Estimates from a network trained on simulations for possibly hypothetical materials (not calculations)

formula, space group, case, functional, result
CsBS2, "R-3c, rhombohedral", -, ML-hybrid DFT (HSE06), predicted Eg (with SOC) 3.9 eV
IrAg, "Pmmn, orthorhombic", -, ML-DFT (r2SCAN), interband contribution to ε2 at 0.75 eV 51
TbNpO4, "R-3, rhombohedral", at T = 300 K, ML-DFT (r2SCAN), lattice thermal diffusivity (D_lat) 2.9 mm²/s
SmGaO3, Cm, -, ML-r2SCAN + spin-orbit coupling, spin-orbit-induced spin splitting in the valence band 1.7 meV
La2Au3InZn4, "P-4m2, tetragonal", -, ML-DFT (r2SCAN), solar-weighted absorptance of an optically thick sample 35 %
Ga6Sn2Bi, "C2/c, monoclinic", -, ML-DFT (r2SCAN), spin-orbit-corrected cohesive energy E_coh 2.5 eV atom⁻¹
Th3Mg4Sn4, Cmm2, -, ML-DFT (r2SCAN), R at λ = 450 nm 53 %
Hf2GeTe2, "P6_3/mmc, hexagonal", -, ML-DFT (r2SCAN), Fermi-level density of states 0.23 per eV per atom